Values estimated by a neural network (not simulated directly):

ML-r²SCAN+rVV10 run on B14 Te2 Tm1 Y7 in C2/m (remark: without LO-TO splitting) finished: highest Γ-point phonon frequency = 1002 cm-1